Predictions of a model fitted to DFT for real and hypothetical materials (not first-principles results)

ML-r2SCAN gives Ce12 O27 Sb3 Sc9 Ta5 in Pmn2$_{1}$ an average imaginary part of the interband relative permittivity (800–2500 nm) of 9.7. ML-r²SCAN+rVV10 gives Bi2 Ni1 Rh1 in Pnnn an average imaginary part of the interband relative permittivity (800–2500 nm) of 47.4.